Q: What does an ML model of the study of a defect (r2SCAN, against HSE06's band edges) give for phosphorus at the oxygen position in orthorhombic ScNbO4 (Cmcm) (remark: further charges may be stable)?
A: The defect formation energy for a midgap Fermi level, minimized over the allowed atomic chemical potentials is 2.91 eV.

Q: What does ML-r2SCAN+rVV10 with HSE06 band edges give for a selenium vacancy in cubic SrSe (Fm-3m) (at the chemical potential limit most favorable to the defect) (remark: further charges may be stable)?
A: The defect formation energy with E_F halfway between the VBM and CBM is -0.52 eV.

Q: What does ML-r2SCAN with HSE06 band edges give for lanthanum at the strontium position in monoclinic SrCa5O6 (C2/m) (at the chemical potential limit most favorable to the defect) (remark: further charges may be stable)?
A: The defect formation energy with E_F halfway between the VBM and CBM is -1.46 eV.

Q: What does an ML model of the study of a defect (r2SCAN+rVV10, against HSE06's band edges, with one trapped carrier's self-interaction removed) give for manganese at the tin position in monoclinic Na2SnSe2 (P21/c) (remark: further charges may be stable)?
A: The defect formation energy for a midgap Fermi level, minimized over the allowed atomic chemical potentials is 0.59 eV.

Task: estimate the ML-r2SCAN with HSE06 band edges result for an interstitial hydrogen atom in 3C-AlN (at the chemical potential limit most favorable to the defect) (remark: further charges may be stable).
Answer: defect formation energy with E_F halfway between the VBM and CBM 1.90 eV

Task: estimate the ML-r2SCAN with HSE06 band edges result for chlorine at the sulfur position in cubic PoS2 (Fm-3m) (at the chemical potential limit most favorable to the defect) (remark: further charges may be stable).
Answer: defect formation energy with E_F halfway between the VBM and CBM -0.23 eV

Q: What does an ML model of the study of a defect (r2SCAN, against HSE06's band edges) give for an interstitial antimony atom in tetragonal InS (I4/mmm) (remark: further charges may be stable)?
A: The defect formation energy for a midgap Fermi level, minimized over the allowed atomic chemical potentials is 2.69 eV.

Task: estimate the ML-r2SCAN+rVV10 with HSE06 band edges result for interstitial Zn in Li3Ca2HfV3S10 (P1) (in the growth that favours it most) (remark: further charges may be stable).
Answer: defect formation energy with E_F halfway between the VBM and CBM 1.33 eV

Task: estimate the ML-r2SCAN with HSE06 band edges result for strontium at the silver position in tetragonal Ag2BeSiS4 (I-4) (at the chemical potential limit most favorable to the defect) (remark: further charges may be stable).
Answer: defect formation energy with E_F halfway between the VBM and CBM 1.90 eV

Q: What does ML-r2SCAN with HSE06 band edges give for fluorine at the oxygen position in orthorhombic TiO2 (Pbca) (at the chemical potential limit most favorable to the defect) (remark: further charges may be stable)?
A: The defect formation energy with E_F halfway between the VBM and CBM is -1.58 eV.

Q: What does an ML model of the study of a defect (r2SCAN, against HSE06's band edges) give for an interstitial hydrogen atom in rhombohedral Li2Ga2TiGeO8 (R3) (remark: further charges may be stable)?
A: The defect formation energy for a midgap Fermi level, minimized over the allowed atomic chemical potentials is 0.29 eV.

Task: estimate the ML-r2SCAN with HSE06 band edges result for a fluorine vacancy in monoclinic CaTaF7 (P21/m) (at the chemical potential limit most favorable to the defect) (remark: further charges may be stable).
Answer: defect formation energy with E_F halfway between the VBM and CBM -1.36 eV

Q: What does an ML model of the study of a defect (r2SCAN+rVV10, against HSE06's band edges, with one trapped carrier's self-interaction removed) give for tin at the selenium position in orthorhombic CuNiSbSe3 (P212121) (remark: further charges may be stable)?
A: The defect formation energy for a midgap Fermi level, minimized over the allowed atomic chemical potentials is 1.93 eV.

Task: estimate the ML model of the study of a defect (r2SCAN, against HSE06's band edges) result for interstitial Be in BaLa2O4 (Cmcm) (remark: further charges may be stable).
Answer: defect formation energy for a midgap Fermi level, minimized over the allowed atomic chemical potentials -1.69 eV

Q: What does ML-r2SCAN+rVV10 with HSE06 band edges give for Zn on Mn's site in MnTe (F-43m) (in the growth that favours it most) (remark: further charges may be stable)?
A: The defect formation energy with E_F halfway between the VBM and CBM is 0.18 eV.

Task: estimate the ML-r2SCAN with HSE06 band edges result for a germanium vacancy in orthorhombic RhGeSe (Pbca) (at the chemical potential limit most favorable to the defect) (remark: further charges may be stable).
Answer: defect formation energy with E_F halfway between the VBM and CBM 2.45 eV